formula & space group & system & method & remark & result \\
\hline
(100)-oriented orthorhombic Ti2Mg2H surface & No. 64 & - & ML-PBEsol & - & surface energy γ 1.06 J/m2 \\
CaZn3Cu10Au8 & P4/mmm & - & ML-r2SCAN & - & shear modulus 29.6 GPa \\
(11-20)-oriented hexagonal BaOHCl surface & No. 186 & from the bulk band edges & ML-r2SCAN & - & ionization potential (IP) 6.11 eV \\
CaO2 (001) [I4/mmm] covered by WN (0001) [P-6m2] & - & - & ML-r2SCAN+rVV10 & this method failed a lab check & work of separation per unit area 6.40 J/m2 \\
triclinic ordered Hf0.875Zr0.125SeS & No. 2 & - & ML-r2SCAN & - & static k value 25.9 \\
fcc Al & - & isolated Cu solute atom & ML-r2SCAN & - & enthalpy of dissolution of the solute from its elemental form -0.09 eV \\
AgLi3O2 & R-3m & Ba on Ag's site & ML-r2SCAN with HSE06 band edges & further charges may be stable & trap level E_t − E_v (+/0) 2.78 eV \\
orthorhombic Ru2PaY2 & No. 71 & - & ML-r2SCAN & - & K_0 102 GPa \\
amorphous Ge28As9S21Te42 & - & - & ML-r2SCAN & a learned potential made the glass & total dielectric constant (electronic + ionic) 17.5 \\
β-Al0.5In0.25Ga1.25O3/β-AlIn0.5Ga0.5O3 on β-In0.5Ga1.5O3(001) & - & - & an ML model of a dielectric-dependent hybrid with spin–orbit coupling & this method failed a lab check & ΔE_v (β-Al0.5In0.25Ga1.25O3 relative to β-AlIn0.5Ga0.5O3) 0.17 eV \\
Fe2OsO6 & Pbcn & - & ML-HSE06 & - & estimated bandgap 0.76 eV \\
Ba in Al at 550 K & - & - & ML-r2SCAN & - & Gibbs free energy of grain boundary segregation -2.25 eV \\
(100)-oriented tetragonal NH4K5Zn4Si5Se17 surface & No. 119 & from the bulk band edges & ML-r2SCAN+rVV10 & - & ionization potential (IP) 5.31 eV \\
orthorhombic Ag2O3Te & No. 29 & - & ML-HSE06 & - & estimated bandgap 2.90 eV \\
monolayer h-BN on NiTe2 & - & - & ML-r2SCAN+rVV10 with HSE06 band edges & this method failed a lab check & Schottky barrier to the conduction band 3.41 eV \\
YLuO3/SrHfO3 interface on a (001) KNbO3 substrate & - & - & an ML model of a dielectric-dependent hybrid with spin–orbit coupling & this method failed a lab check & ΔE_v (YLuO3 relative to SrHfO3) 0.93 eV \\
amorphous Al0.54Ca0.46O0.8N0.31 & - & - & ML-r2SCAN with HSE06's shift & a learned potential made the glass; this method failed a lab check & estimated Tauc band gap 4.02 eV \\
amorphous Ta2O5-doped ZrO2 (11.1 mol% Ta2O5) & - & - & ML-r2SCAN+rVV10 & a learned potential made the glass & per-atom formation energy -3.53 eV atom⁻¹ \\
amorphous Ag70Te20W10 & - & - & ML-r2SCAN+rVV10 & a learned potential made the glass & modulus of elasticity in tension 48.8 GPa \\
β-(AlxGa1−x)2O3 (x = 0.625)/β-Ga2O3 interface on a (001) β-Ga2O3 substrate & - & - & an ML model of a dielectric-dependent hybrid with spin–orbit coupling & this method failed a lab check & ΔE_v (β-Al1.25Ga0.75O3 relative to β-Ga2O3) -0.18 eV \\
PbS (110) [Fm-3m]/HgCdO2 (11-1) [C2/m] heterojunction & - & - & ML-r2SCAN+rVV10 with HSE06 band edges & - & ΔE_v (PbS relative to HgCdO2) 1.74 eV \\
amorphous Al2O3-La2O3-ZrO2-HfO2 (molar ratio 65.8:9.6:12.3:12.3) & - & - & ML-r2SCAN & a learned potential made the glass & total dielectric constant (electronic + ionic) 12.3 \\
trigonal ordered GaGeSe0.5S0.5 & No. 156 & - & an ML model of an optimally tuned hybrid with spin-orbit coupling & - & estimated bandgap 1.29 eV \\
monoclinic C26H39F2N2O4Sc & No. 5 & - & ML-r2SCAN+rVV10 & - & ΔH_f -0.34 eV atom⁻¹ \\
MnFeSn2Rh4 & R-3m & - & ML-r2SCAN & - & shear modulus 65 GPa \\
RuAl (110)–HfS2 monolayer interface & - & - & ML-r2SCAN+rVV10 with HSE06 band edges & this method failed a lab check & Schottky barrier to the conduction band 0.46 eV \\
α-MoB-structured MoB (110) with an Os (0001) overlayer & - & - & ML-r2SCAN+rVV10 & this method failed a lab check & interface separation energy 4.73 J/m2 \\
(20-1)-oriented monoclinic InRh2La2 surface & No. 15 & - & ML-r2SCAN+rVV10 & - & work function Φ 3.28 eV \\
monolayer phosphorene on Nb(110) & - & - & ML-r2SCAN+rVV10 & - & unrelaxed work of separation W_sep 5.18 J/m2 \\
tetragonal Sn3Zr & No. 139 & - & ML-r2SCAN & - & shear modulus 37.4 GPa \\
tetragonal HfCdCaS4 & No. 91 & Hf vacancy hopping, ion charge: 1, path: the easiest & ML-HSE06 on a learned potential's paths & - & E_m 1.36 eV \\
trigonal InSiS3 & No. 162 & S vacancy hopping, ion charge: -2, path: the easiest & ML-r2SCAN+rVV10 on a learned potential's paths & - & E_m 1.42 eV \\